Surrogate-model predictions

ML-predicted r2SCAN+rVV10 predicts that V3Ge(110) grown on Na2Se(110) (remark: this method failed a lab check: work of separation) has a work of separation of 1.49 J/m². ML-predicted r2SCAN+rVV10 gives ZnCl2(100) grown on CuSbS2(001) a work of separation of 0.67 J/m². ML-predicted r2SCAN+rVV10 predicts that TiN(100) grown on ScAl3(110) has a work of separation of 1.93 J/m². ML-predicted r2SCAN+rVV10 predicts that Y(0001)/Mg-ended MgB2(0001) (remark: this method has passed no lab check, and failed one on pairs that react) has a work of separation of 2.04 J/m².